Neural-network predictions for known or invented materials.

[ML-r2SCAN meta-GGA] Ti3Pt5 contact on cadmium telluride (110): specific interfacial energy = 1.0 J m-2
[ML-r2SCAN meta-GGA] LaZn contact on silicon(110), with interfacial Er: specific interfacial energy = -0.7 J m-2
[ML-r2SCAN meta-GGA] nickel arsenide contact on aluminum nitride (0001): specific interfacial energy = 2.0 J m-2
[ML-r2SCAN meta-GGA] titanium silicon carbide contact on silicon(111), with interfacial Mo: specific interfacial energy = 0.2 J m-2
[ML-r2SCAN meta-GGA] Rh2Sn contact on β-Ga2O3(010): specific interfacial energy = 1.7 J m-2
[ML-r2SCAN meta-GGA] Mg2La on α-Ga2O3(0001): specific interfacial energy = -6.0 J m-2
[ML-r2SCAN meta-GGA] zirconium dodecaboride contact on Ga2AsP(001): specific interfacial energy = 1.4 J m-2
[ML-r2SCAN meta-GGA] ZrRu on c-BN(110): specific interfacial energy = 3.1 J m-2